# Values estimated by a neural network for possibly hypothetical materials (not simulated directly)

* Pd(001) coating on V₂O₅(001) (shcherbinaite type): ML-r2SCAN+rVV10 with HSE06 band edges n-type Schottky barrier 0.54 eV
* Mo(110) coating on ZrO₂(101) (tetragonal zirconia structure): ML-r2SCAN+rVV10 with HSE06 band edges n-type Schottky barrier 1.53 eV